hexagonal BeO(10-10) on top of trigonal CaMg2As2(0001) by ML-r2SCAN+rVV10 with HSE06 band edges => valence offset (film less substrate) -4.89 eV
cubic SrS(100) on top of cubic HfO2(110) by ML-r2SCAN+rVV10 with HSE06 band edges => valence offset (film less substrate) 1.25 eV
tetragonal Ba3TiS5(001) on top of monoclinic LaNbO4(010) by ML-r2SCAN+rVV10 with HSE06 band edges => valence offset (film less substrate) 3.27 eV
I-42m Cu2HgSiTe4(001) on P3121 Se(10-10), fit 2 by ML-r2SCAN+rVV10 with HSE06 band edges => valence offset (film less substrate) 0.77 eV
C2/m Al2O3(100) on P42/mnm FeF2(101) by ML-r2SCAN+rVV10 with HSE06 band edges => valence offset (film less substrate) -2.16 eV
cubic BaSe(100) on top of tetragonal CuGaS2(110), fit 2 by ML-r2SCAN+rVV10 with HSE06 band edges => valence offset (film less substrate) -0.35 eV
cubic AlP(111)A on top of rhombohedral YOF(0001) by ML-r2SCAN+rVV10 with HSE06 band edges => valence offset (film less substrate) 3.44 eV
tetragonal CuInSe2(110) on top of cubic PbSe(100) by ML-r2SCAN+rVV10 with HSE06 band edges => valence offset (film less substrate) -0.20 eV
cubic CsCl(110) on top of tetragonal Sr2TiO4(001) by ML-r2SCAN+rVV10 with HSE06 band edges => valence offset (film less substrate) -1.84 eV
Fm-3m Li2S(111) on P63/mmc BaAgSb(0001), fit 2 by ML-r2SCAN+rVV10 with HSE06 band edges => valence offset (film less substrate) -3.44 eV
α-SeO2(100) on top of cubic Ge(110), fit 2 by ML-r2SCAN+rVV10 with HSE06 band edges => valence offset (film less substrate) -3.43 eV
Pm-3m BaSnO3(100) on P-4m2 AlInP2(112) [zincblende (110)], fit 2 by ML-r2SCAN+rVV10 with HSE06 band edges => valence offset (film less substrate) -2.05 eV
cubic CeO2(111) on top of rock-salt KH(100), fit 3 by ML-r2SCAN+rVV10 with HSE06 band edges => valence offset (film less substrate) -1.64 eV
orthorhombic YAlO3(001) on top of rhombohedral KErTe2(10-14) by ML-r2SCAN+rVV10 with HSE06 band edges (remark: 4f levels left out) => valence offset (film less substrate) -3.24 eV
orthorhombic AlGaN2(100) [wurtzite (11-20)] on top of tetragonal ZnSnAs2(110) by ML-r2SCAN+rVV10 with HSE06 band edges => valence offset (film less substrate) -1.78 eV
orthorhombic PdSe2(001) on top of tetragonal Bi2O2Te(112), fit 3 by ML-r2SCAN+rVV10 with HSE06 band edges => valence offset (film less substrate) -0.13 eV
chalcopyrite MgGeP2(110) on top of zinc-blende AlSb(110) by ML-r2SCAN+rVV10 with HSE06 band edges => valence offset (film less substrate) -0.64 eV
cubic RbAu(110) on top of cubic BaSnO3(110), fit 3 by ML-r2SCAN+rVV10 with HSE06 band edges => valence offset (film less substrate) 2.56 eV
orthorhombic SrCaSi(100) on top of ferroelectric orthorhombic HfO2(100) by ML-r2SCAN+rVV10 with HSE06 band edges => valence offset (film less substrate) 4.87 eV
I41/amd BaCu2O2(001) on C2/c CaGa4O7(110) by ML-r2SCAN+rVV10 with HSE06 band edges => valence offset (film less substrate) 2.28 eV
zircon-type NbBO4(110) on top of rhombohedral RbLaSe2(10-14), fit 2 by ML-r2SCAN+rVV10 with HSE06 band edges => valence offset (film less substrate) -3.26 eV
Cmc21 BaZnF4(010) on P42/mbc PdSe(110) by ML-r2SCAN+rVV10 with HSE06 band edges => valence offset (film less substrate) -3.18 eV
hexagonal MoTe2(0001) on top of orthorhombic InSbS3(001) by ML-r2SCAN+rVV10 with HSE06 band edges => valence offset (film less substrate) 1.31 eV
trigonal MgCl2(0001) on top of wurtzite-derived Zn2PN3(100) by ML-r2SCAN+rVV10 with HSE06 band edges => valence offset (film less substrate) -3.43 eV
skutterudite IrAs3(100) on top of hexagonal GaS(0001) by ML-r2SCAN+rVV10 with HSE06 band edges => valence offset (film less substrate) 1.28 eV
orthorhombic YCuS2(101) on top of cubic InP(110), fit 2 by ML-r2SCAN+rVV10 with HSE06 band edges => valence offset (film less substrate) -0.47 eV
cubic Si(110) on top of wolframite InNbO4(110) by ML-r2SCAN+rVV10 with HSE06 band edges => valence offset (film less substrate) 3.61 eV
fluorite-type HgF2(100) on top of hexagonal Si3N4(10-10) by ML-r2SCAN+rVV10 with HSE06 band edges => valence offset (film less substrate) -1.05 eV
rhombohedral RbSmSe2(10-14) on top of tetragonal ScVO4(101) by ML-r2SCAN+rVV10 with HSE06 band edges (remark: 4f levels left out) => valence offset (film less substrate) 2.94 eV
cubic BaSe(100) on top of rhombohedral B(01-12) by ML-r2SCAN+rVV10 with HSE06 band edges => valence offset (film less substrate) -1.68 eV
orthorhombic K2S3(110) on top of cubic SrTiO3(110), fit 4 by ML-r2SCAN+rVV10 with HSE06 band edges => valence offset (film less substrate) 1.83 eV
spinel Mg2GeO4(111) on top of rhombohedral MoS2(0001) by ML-r2SCAN+rVV10 with HSE06 band edges => valence offset (film less substrate) -2.32 eV